A fitted model's guesses for known or invented materials (not first-principles results).

Formula & Space group & System & Method & Remark & Result \\
\hline
tetragonal CdCaSe$_2$ & P$\bar{4}$m2 & selenium monovacancy, in the growth that favours it most & ML-r²SCAN+rVV10 with HSE06 band edges & further charges may be stable & formation energy with Fermi level in mid gap 1.75 eV \\
trigonal ordered Mg$_{0.125}$Zn$_{0.875}$O & P3m1 & lithium at the zinc position, in the growth that favours it most & ML-r²SCAN with HSE06 band edges & further charges may be stable & formation energy with Fermi level in mid gap 0.76 eV \\
tetragonal Sr$_2$GaTaO$_6$ (strontium gallium tantalate) & I4/m & hafnium at the tantalum position, in the growth that favours it most & ML-r²SCAN with HSE06 band edges & further charges may be stable & formation energy with Fermi level in mid gap -1.01 eV \\
monoclinic GdSc$_3$O$_6$ & P2$_1$/m & cadmium at the scandium position & an ML model of the study of a defect (r²SCAN, against HSE06's band edges, with one trapped carrier's self-interaction removed) & further charges may be stable & defect's formation energy in mid-gap, under the growth that favours it 0.14 eV \\
hexagonal Ba$_3$Te$_2$O$_9$ & P6$_3$/mmc & bromine at the oxygen position & an ML model of the study of a defect (r²SCAN, against HSE06's band edges) & further charges may be stable & defect's formation energy in mid-gap, under the growth that favours it 2.32 eV \\
cubic ordered In$_{0.875}$Al$_{0.125}$Sb & F$\bar{4}$3m & interstitial sodium atom & an ML model of the study of a defect (r²SCAN+rVV10, against HSE06's band edges) & further charges may be stable & defect's formation energy in mid-gap, under the growth that favours it 0.35 eV \\
cubic Bi$_2$O$_3$ (bismuth trioxide) & Ia$\bar{3}$ & tin at the bismuth position, in the growth that favours it most & ML-r²SCAN with HSE06 band edges & further charges may be stable & formation energy with Fermi level in mid gap 1.12 eV \\
orthorhombic RuGa$_2$ & Fddd & magnesium at the gallium position, in the growth that favours it most & ML-r²SCAN with HSE06 band edges & further charges may be stable & formation energy with Fermi level in mid gap 0.04 eV \\
orthorhombic Ge$_2$ON$_2$ & Cmc2$_1$ & phosphorus at the germanium position, in the growth that favours it most & ML-r²SCAN with HSE06 band edges & further charges may be stable & formation energy with Fermi level in mid gap -0.09 eV \\
orthorhombic Mg$_2$SiO$_4$ (magnesium orthosilicate) & Pnma & scandium at the magnesium position, in the growth that favours it most & ML-r²SCAN with HSE06 band edges & further charges may be stable & formation energy with Fermi level in mid gap -0.52 eV \\
La2Si2O7 & P-1 & Cl on O's site & an ML model of the study of a defect (r²SCAN, against HSE06's band edges) & further charges may be stable & defect's formation energy in mid-gap, under the growth that favours it 1.49 eV \\
tetragonal ordered Ga$_{0.75}$Al$_{0.25}$P & I$\bar{4}$2m & interstitial hydrogen atom & an ML model of the study of a defect (r²SCAN, against HSE06's band edges) & further charges may be stable & defect's formation energy in mid-gap, under the growth that favours it 2.21 eV \\
La10Mg4Te10Se9 & C2/m & La on Se's site, in the growth that favours it most & ML-r²SCAN+rVV10 with HSE06 band edges & further charges may be stable & formation energy with Fermi level in mid gap 1.95 eV \\
orthorhombic Rh$_2$Se$_5$ & Pbcn & nitrogen at the selenium position, in the growth that favours it most & ML-r²SCAN with HSE06 band edges & further charges may be stable & formation energy with Fermi level in mid gap 3.76 eV \\
tetragonal Ca$_2$Ge$_7$O$_{16}$ & P$\bar{4}$b2 & oxygen monovacancy, in the growth that favours it most & ML-r²SCAN with HSE06 band edges & further charges may be stable & formation energy with Fermi level in mid gap 0.56 eV \\
BiAl3Te6 & P21/m & Te vacancy, in the growth that favours it most & ML-r²SCAN+rVV10 with HSE06 band edges & further charges may be stable & formation energy with Fermi level in mid gap 1.18 eV \\
TiPtSi & F-43m & interstitial Na & an ML model of the study of a defect (r²SCAN+rVV10, against HSE06's band edges) & further charges may be stable & defect's formation energy in mid-gap, under the growth that favours it 3.16 eV \\
tetragonal BaAuGaSe$_3$ & P4cc & selenium monovacancy, in the growth that favours it most & ML-r²SCAN with HSE06 band edges & further charges may be stable & formation energy with Fermi level in mid gap 1.56 eV \\
Zn4SeS3 & R3m & F on S's site, in the growth that favours it most & ML-r²SCAN with HSE06 band edges & further charges may be stable & formation energy with Fermi level in mid gap 1.16 eV \\
trigonal HgSe (mercuric selenide) & P3$_2$21 & mercury monovacancy, in the growth that favours it most & ML-r²SCAN+rVV10 with HSE06 band edges & further charges may be stable & formation energy with Fermi level in mid gap 0.97 eV \\
orthorhombic ordered Sn$_{0.5}$Ge$_{0.5}$O$_2$ & Cmmm & interstitial lithium atom & an ML model of the study of a defect (r²SCAN, against HSE06's band edges) & further charges may be stable & defect's formation energy in mid-gap, under the growth that favours it -0.32 eV \\
tetragonal AgTlCdSnSe$_4$ & I$\bar{4}$ & interstitial hydrogen atom, in the growth that favours it most & ML-r²SCAN+rVV10 with HSE06 band edges & further charges may be stable & formation energy with Fermi level in mid gap 1.34 eV \\
tetragonal BaMgBiF & P4/nmm & interstitial hydrogen atom, in the growth that favours it most & ML-r²SCAN+rVV10 with HSE06 band edges & further charges may be stable & formation energy with Fermi level in mid gap 1.50 eV \\
BaGe2As2 & P42mc & Se on As's site, in the growth that favours it most & ML-r²SCAN+rVV10 with HSE06 band edges & further charges may be stable & formation energy with Fermi level in mid gap 1.43 eV \\